ML-r²SCAN predicts that the Pt3Sn/Si (111) interface has an interface energy E_int of -1.22 J/m².
ML-r²SCAN predicts that La2AsGe2 in Immm has an elastic shear modulus of 36.1 GPa.
ML-r²SCAN gives Hf3OsPt2(10-12) surface in P-3m1 a surface energy per unit area of 1.70 J/m².
ML-r²SCAN gives Cu2SnTeS2 in Imm2 an average LTC at 300 K excluding isotope scattering, from r2SCAN Boltzmann transport calculations of 5.2 W/m·K.
ML-r2SCAN+rVV10 gives Pt2HfS6 in C2/m a m_h* of 1.18 m0.
ML-r2SCAN+rVV10 predicts that Si in dilute solid solution in Pt in Cmce has a heat of solution with respect to the pure elemental solute of -1.70 eV.
ML-r2SCAN+rVV10 gives amorphous Pb43Bi27Sc18W12 oxide (remark: a learned potential made the glass) a mass density of 7.57 g/cm³.
ML-r²SCAN gives La2ZnIn in P4/mmm a plasma energy ħω_p of 3.42 eV.
ML-r²SCAN gives Hf6Ni16Si7(111) surface in Fm-3m a work function of 4.38 eV.
ML-HSE06+SOC predicts that Si0.59375Ge0.40625/Si0.125Ge0.84375Sn0.03125 on Ge(001) (remark: this method failed a lab check) has a valence band lineup (Si0.59375Ge0.40625 measured from Si0.125Ge0.84375Sn0.03125) of -0.29 eV.
ML-PBEsol+SOC predicts that BaCo2B2 in I4/mmm has a resistivity ρ at 300 K of 26.4 uOhm cm.
ML-GGA-PBEsol gives Ta4InS8 in P63/mmc a resistivity ρ at 300 K of 106 uOhm cm.
ML-r2SCAN+rVV10 with HSE06 band edges gives substitutional antimony on the tellurium site in CdZnTe2 in P3m1 (defect formation energy minimized over growth conditions) (remark: further charges may be stable) a defect formation energy E^f for a mid-gap Fermi level of 0.48 eV.
ML-r²SCAN gives NaTa4O8 in Cm a predicted electronic band gap of 0.00 eV.
ML-r2SCAN+rVV10 gives body-centered cubic Na (110) deposited on trigonal Ta2C (01-11) (remark: this method failed a lab check) a work of separation of 1.22 J/m².
an ML model of the study of a defect (r2SCAN+rVV10, against HSE06's band edges) predicts that interstitial H in Hg2SnSe4 in I-4 (remark: further charges may be stable) has a defect formation energy E_f (E_F at midgap, most favorable chemical potentials) of 0.73 eV.
ML-r2SCAN with HSE06 band edges gives a beryllium-on-sulfur antisite in MgBe2Se2S in Imm2 (remark: further charges may be stable) a (0/−) thermodynamic transition level above the valence band edge of 3.01 eV.
ML-HSE gives Sr4Ti3GeO12 in R3m (remark: without LO-TO splitting) a highest-frequency Γ mode without LO–TO splitting of 859 cm^-1.
ML-r2SCAN with HSE06 band edges gives substitutional holmium on the lithium site in LiNbO3 in R-3 (defect formation energy minimized over growth conditions) (remark: further charges may be stable) a defect formation energy E^f for a mid-gap Fermi level of -1.61 eV.
ML-HSE06 on a learned potential's paths predicts that La migration by the interstitial mechanism in LaTa3O9 in P21/m (charge: 3, path: the easiest) has a migration energy of 3.85 eV.
ML-r2SCAN+rVV10 with HSE06 band edges gives rutile-type MgF2 (101) covered by Sr (001) a Φ_Bn of 1.39 eV.
ML-r2SCAN+rVV10 gives a-S0.75Ga0.17W0.08 (remark: a learned potential made the glass) a formation energy E_f of -0.34 eV atom⁻¹.
ML-r²SCAN gives a neutral fluorine vacancy in YAg2F5 in Pnma (F-rich regime) a formation energy of 4.49 eV.
ML-r²SCAN predicts that Bi2ZnO4 in P4/ncc has a static ε_r of 19.3.
ML-r2SCAN with hybrid band edges gives a GaN channel with an amorphous Ge0.8Al0.2O1.9 dielectric (remark: a learned potential made the glass; this method failed a lab check) a conduction band lineup (Ge0.8Al0.2O1.9 measured from GaN) of 1.29 eV.
ML-HSE06+SOC gives Al0.8125Ga0.1875As/Si0.09375Ge0.90625 on Sn(110) (remark: this method failed a lab check) a conduction band lineup (Si0.09375Ge0.90625 measured from Al0.8125Ga0.1875As) of -0.67 eV.
ML-r2SCAN+rVV10 with HSE06 band edges predicts that monolayer phosphorene on RuO2(110) (remark: this method failed a lab check) has a Φ_Bn of 0.35 eV.
ML-r²SCAN predicts that YGe4Mg8 in I4/mmm has a predicted electronic band gap of 0.00 eV.
ML-r2SCAN+rVV10 gives amorphous B44Si19N28Ga9 at 2.659 g/cm³ (remark: a learned potential made the glass) a formation energy E_f of -0.33 eV atom⁻¹.
ML-HSE predicts that As on Se's site in Cu2B2SeS3 in C2 (remark: further charges may be stable) has a (0/−) thermodynamic transition level above the valence band edge of 0.75 eV.
ML-r2SCAN+rVV10 gives K2InPuS4 in P2/m a m_h* of 2.62 m0.
ML-r²SCAN gives the Al_Zn + Zn_Al antisite pair in Ba3AlZn25Pd12 in Amm2 (charge: 0) an antisite pair formation energy (nearby sites) of -0.18 eV.